AlAs0.5P0.5/Al0.625Ga0.375As0.6875P0.3125 on GaP(001); ML-HSE06 + SOC (remark: this method failed a lab check); electron barrier from AlAs0.5P0.5 into Al0.625Ga0.375As0.6875P0.3125: 0.22 eV
ZrHfNb [Fmm2]; ML-r2SCAN; bare plasma frequency ωpl: 4.50 eV
trigonal BaMg2As2(0001) on top of monoclinic AlGa3N4(010) [wurtzite (11-20)]; ML-r2SCAN+rVV10 with HSE06 band edges; hole barrier from BaMg2As2 into AlGa3N4: 1.24 eV
LaZnW2O8 [P-1]; ML-r2SCAN; ε(0): 22.2
ZnS(001) contacted by HfSi; ML-r2SCAN; specific interfacial energy: 0.18 J/m^2
CuCdNpSe3 [C2221]; ML-HSE06 with spin-orbit coupling; predicted band gap: 1.40 eV
Imm2 Cu2SnTe3(010) on Fm-3m KBr(100); ML-r2SCAN+rVV10 with HSE06 band edges (remark: this method failed a lab check); Schottky barrier height for electrons: 3.10 eV
amorphous germanium-arsenic-sulfur (27 at.% Ge, 22 at.% As and 51 at.% S); ML-r2SCAN+D3 (remark: a learned potential made the glass); predicted E_gap (excl. tail states): 1.87 eV
Y6Ca23As [Fm-3m]; ML-r2SCAN; predicted band gap: 0.00 eV
K3Li3Ca4Ta2O12 [P-1]; ML-r2SCAN; ε(0): 13.7
a-ZrO2 with a crystalline ReZr overlayer, with 7 interfacial O atoms per nm²; ML-r2SCAN (remark: a learned potential made the glass; this method failed a lab check); effective work function: 3.63 eV
Tl3Na3MnBr8 [R32]; ML-HSE06; predicted band gap: 3.90 eV
H-terminated diamond(001) contacted by Ni3Si; ML-r2SCAN with HSE06 band edges (remark: this method failed a lab check); Schottky barrier height for electrons: 4.91 eV
Sr2YMnO5 [P1]; ML-r2SCAN+U; effective mass of electrons: 2.9 m₀
Mg4Al3Au [P4/mmm]; ML-r2SCAN; formation energy per atom: -0.12 eV per atom
Mn [P4132], dilute Si solute; ML-r2SCAN; dissolution energy from the elemental solute: -0.84 eV
Al5C3N [P6_3mc], C–N antisite pair, charge: 0; ML-r2SCAN; close anti-site pair energy: -0.87 eV
Hf3V8W(10-13) surface [P3m1]; ML-RPBE; RPBE adsorption energy of H: -0.99 eV
1L WS2 on a Zr(0001) electrode; ML-r2SCAN+rVV10 with HSE06 band edges (remark: this method failed a lab check); Schottky barrier height for electrons: 0.76 eV
Y3ONS2 [C2/m], point defect Eu_{Y}; ML-r2SCAN with HSE06 band edges (remark: further charges may be stable); charge-state transition level (0/-) referenced to the VBM: 2.03 eV
Mn4Co3 [P2_1]; ML-r2SCAN; predicted band gap: 0.00 eV
GeTeS [Cc]; ML-r2SCAN; r2SCAN high-frequency relative permittivity: 7.51
hexagonal ZrTe(10-10) on top of rhombohedral Sr3P2O8(0001); ML-r2SCAN+rVV10 (remark: this method failed a lab check); work of interfacial separation: 0.32 J/m^2
RaRhF6 [R-3m]; ML-r2SCAN; r2SCAN high-frequency relative permittivity: 2.94